NdCuNi (#194) | ML-r2SCAN meta-GGA | lowest bare plasma energy over all polarisations 3.69 eV